monoclinic Ni₂Zr₂Al₂In₅ (space group P2/m) by ML-r2SCAN => log moment slope with log volume 2.25
Li2FeAlO4 (space group Pc) by ML-r2SCAN => isochoric specific heat at 298 K 0.867 J/(g K)
La3TbSc4O12 (space group Pm) by ML-r2SCAN => mean longitudinal polar phonon 69.3 meV
Ag4TeSe5 (space group I4/m) by ML-r2SCAN => Poisson ratio 0.350
monoclinic Sc₆Sb₃AsP₂ (space group C2/m) by ML-r²SCAN+rVV10 => reflectance (450 nm) 41.6 %
CdZnSi2As4 (space group I-4), at 300 K by ML-r²SCAN+rVV10 => frequency below which heat is carried (50%) 37.9 cm-1
tetragonal Fe₂MnPt₄Cu (space group P4mm) by ML-r2SCAN => largest atomic moment 3.9 μB
triclinic Mg₈Hg₁₆Te₂₁S₃ (space group P1̄) by ML-r²SCAN+rVV10 and r²SCAN => elastic constant (C13) 28 GPa
orthorhombic Ba₅Sn₂P₆ (space group Pbam), at a temperature of 300 K by ML-r²SCAN+rVV10 => lattice thermal conductivity 2.15 W/(m K)
CuAuF5 (space group P-1) by ML-r²SCAN+U => estimated least direct gap slope with log volume 0.84 eV
Sc3Rh (space group Immm) by ML-r2SCAN => interband ε2 (1 eV) 28.0
hexagonal LaPdPt₄ (space group P6̄m2) by ML-r2SCAN => cohesive energy 5.97 eV/atom
orthorhombic Pr₂PtBi₃ (space group Fmmm) by ML-r²SCAN+rVV10 => unscreened plasma energy of free electrons 2.76 eV
hexagonal Tm₃Al₉NiIr₇Pd₆ (space group P6/mmm) by ML-r2SCAN => transverse sound speed 2.59 km/s
BaScMgZn (space group P4mm) by ML-r2SCAN => daylight through a 10 nm film 32.7 %
orthorhombic Sr₆SiGe₂ (space group Immm) by ML-r2SCAN => resistivity times mean free path 133 ×10⁻¹⁶ Ω m²
monoclinic Ba₂ScTaO₆ (space group P2₁/c), at a temperature of 300 K by ML-r²SCAN+U => lattice thermal conductivity 3.7 W/(m K)
NbRh–Ge(110) interface by ML-r²SCAN with HSE06 band edges (remark: this method failed a lab check) => hole barrier 0.07 eV
hexagonal Ba₂Cd₂P₂O (space group P6₃/mmc) by ML-r²SCAN with spin–orbit coupling => conduction spin splitting 0.0 meV
ScB₂–SiGe(100) interface by ML-r²SCAN with HSE06 band edges (remark: this method failed a lab check) => hole barrier 0.48 eV
tetragonal AsCoO₃ (space group P4mm) by ML-r²SCAN+U shifted to the HSE06 gap => birefringence at 589 nm 0.079
rhombohedral rhodium trifluoride (RhF₃) (space group R3̄c), O_F, under the most favorable growth conditions for the defect by ML-r²SCAN with HSE06 band edges (remark: further charges may be stable) => formation energy with Fermi level at valence band top (charge 0) 0.41 eV
Pd4Te3Ni (space group I4/mmm) by ML-r2SCAN => lowest plasma frequency 3.48 eV
a-Ag₈Ge₉₂ by ML-r²SCAN+rVV10 (remark: a learned potential made the glass) => mean bond length 2.552 Å
monoclinic Mn₄V₂Pd₅Pt₉ (space group Pm) by ML-r2SCAN => lowest plasmon 19.5 eV
tetragonal Ta₄GaNi (space group P4/mcc) by ML-r2SCAN => universal anisotropy index 0.076
SiAs (space group C2/m) by ML-r2SCAN => r2SCAN gap without the coupling 1.15 eV
BiNbO4 (space group I41/a), interstitial Nb, in the growth that favours it most by ML-r²SCAN with HSE06 band edges (remark: further charges may be stable) => formation energy with Fermi level at valence band top (charge +1) 1.47 eV
a-(Ga₂O₃)₀.₈₃₅(SiO₂)₀.₁₆₅ by ML-r²SCAN+rVV10 (remark: a learned potential made the glass) => mean coordination of the cations 4.55
triclinic NpBrF₆ (space group P1) by ML-r²SCAN+rVV10 and r²SCAN => total infrared intensity 2687 km/mol
HgCdTe2 (space group Pmn21), neutral Cd vacancy, Cd-rich by ML-r²SCAN+rVV10 => unrelaxed formation energy 2.78 eV
hexagonal La₈Er₁₂Al₅(101̄1) surface (space group P6̄m2) by ML-r2SCAN => tensile surface stress averaged over directions 0.78 N/m